Output of a DFT surrogate for possibly hypothetical materials:

ML-DFT (r2SCAN) run on Sr3CaY2Pd6 in I4/mcm finished: Drude plasma energy ħΩ_p = 3.82 eV
ML-r2SCAN+rVV10 run on C9H14N2O7 in P21 finished: effective mass of holes = 12.8 m₀